Q: What does ML-r²SCAN give for ClO2Pa (space group #63)?
A: The E_g (r2SCAN, no SOC) is 2.93 eV.

Task: estimate the ML-r²SCAN result for BaSn2As2 (space group P42mc).
Answer: E_g (r2SCAN, no SOC) 0.49 eV

Q: What does ML-r²SCAN give for Ba2CrO5 (space group #107)?
A: The E_g (r2SCAN, no SOC) is 1.30 eV.

Task: estimate the ML-r²SCAN result for Ga2InO8Re (space group #15).
Answer: E_g (r2SCAN, no SOC) 1.90 eV

Q: What does ML-r²SCAN give for O5SrZr2 (space group #5)?
A: The E_g (r2SCAN, no SOC) is 3.87 eV.

Task: estimate the ML-r²SCAN result for AsO2Sr (space group #33).
Answer: E_g (r2SCAN, no SOC) 1.66 eV

Task: estimate the ML-r²SCAN result for C11H10O5 (space group #4).
Answer: E_g (r2SCAN, no SOC) 3.46 eV

Q: What does ML-r²SCAN give for AgCaO4P (space group #14)?
A: The E_g (r2SCAN, no SOC) is 2.64 eV.

Q: What does ML-r²SCAN give for Hf3K6Sc2Se12 (space group #1)?
A: The E_g (r2SCAN, no SOC) is 1.75 eV.

Task: estimate the ML-r²SCAN result for Cu2MoO5 (space group C2/c).
Answer: E_g (r2SCAN, no SOC) 0.99 eV

Task: estimate the ML-r²SCAN result for Ba2GaLuS5 (space group #62).
Answer: E_g (r2SCAN, no SOC) 2.53 eV

Q: What does ML-r²SCAN give for Al2Se5Zn2 (space group #160)?
A: The E_g (r2SCAN, no SOC) is 0.89 eV.

Q: What does ML-r²SCAN give for As2Mn2Zn (space group #137)?
A: The E_g (r2SCAN, no SOC) is 0.53 eV.

Q: What does ML-r²SCAN give for C9H16B9IrS2 (space group #2)?
A: The E_g (r2SCAN, no SOC) is 2.22 eV.

Q: What does ML-r²SCAN give for YAg3SnHgTe4S (space group Cmcm)?
A: The E_g (r2SCAN, no SOC) is 0.40 eV.

Q: What does ML-r²SCAN give for CaLiAcSe3 (space group P21/m)?
A: The E_g (r2SCAN, no SOC) is 1.94 eV.

Q: What does ML-r²SCAN give for As2Ca2Zn (space group #36)?
A: The E_g (r2SCAN, no SOC) is 1.20 eV.

Q: What does ML-r²SCAN give for CuBiF4 (space group P21/c)?
A: The E_g (r2SCAN, no SOC) is 1.55 eV.

Task: estimate the ML-r²SCAN result for CdSe (space group #216).
Answer: E_g (r2SCAN, no SOC) 1.11 eV

Q: What does ML-r²SCAN give for Cl6K2NaRh (space group #225)?
A: The E_g (r2SCAN, no SOC) is 1.79 eV.

Q: What does ML-r²SCAN give for AsF8Sc (space group #11)?
A: The E_g (r2SCAN, no SOC) is 5.58 eV.

Task: estimate the ML-r²SCAN result for Mn5O13Sr5 (space group #83).
Answer: E_g (r2SCAN, no SOC) 0.87 eV

Task: estimate the ML-r²SCAN result for As4In2Sr3 (space group #15).
Answer: E_g (r2SCAN, no SOC) 1.07 eV

Q: What does ML-r²SCAN give for BCu2InS4 (space group #146)?
A: The E_g (r2SCAN, no SOC) is 1.44 eV.